formula & symmetry & case & theory & distance of the deepest charge transition level from the closer band edge [eV] \\
\hline
ZnGaPS & R3m & Li on the Zn site & ML-r²SCAN, against HSE06's band edges & 0.294 \\
Be2Ge2As3P & C2 & Mg on As's site & ML-r²SCAN, against HSE06's band edges & 0.349 \\
Rb$_2$PbF$_6$ & P$\bar{3}$m1 & Se on the F site & ML-r²SCAN, against HSE06's band edges & 2.21 \\
YGaO$_3$ & Pnma & Co in an interstitial position & ML-r²SCAN, against HSE06's band edges & 2.66 \\
BaBi$_2$Ta$_2$O$_9$ & Cmc2$_1$ & Ca on the Bi site & ML-r²SCAN, against HSE06's band edges & 0.76 \\
beta-AlF$_3$ & - & H in an interstitial position & ML-r²SCAN, against HSE06's band edges & 3.20 \\
Cd$_2$SiO$_4$ & C2 & Ag on the Cd site & ML-r²SCAN, against HSE06's band edges & 1.50 \\
Mg3Hg3Te3Se2S & P3m1 & interstitial H & ML-r²SCAN, against HSE06's band edges & 0.158 \\
Ca$_2$AlNbO$_6$ & R$\bar{3}$m & Mg in an interstitial position & ML-r²SCAN, against HSE06's band edges & 0.65 \\
GeAs$_2$Se$_4$ & R$\bar{3}$m & Cu in an interstitial position & ML-r²SCAN+rVV10, against HSE06's band edges & 0.164 \\
Gd$_2$Mo$_3$O$_{12}$ & Pba2 & W on the Gd site & ML-r²SCAN, against HSE06's band edges & 1.77 \\
LaSbO$_3$ & Pnma & vanadium on the O site & ML-r²SCAN, against HSE06's band edges & 1.53 \\